DyY2Hf3ZrCu3C6 [P-4m2] | ML-r2SCAN | reflectance (450 nm) 38 %
monoclinic As2F12Mg [C2, #5] | ML-r2SCAN+rVV10 and r2SCAN | electron polaron binding 218 meV